1. Ba3Pd3In (Cmcm), (100) surface: ML-DFT (r2SCAN) WF 2.36 eV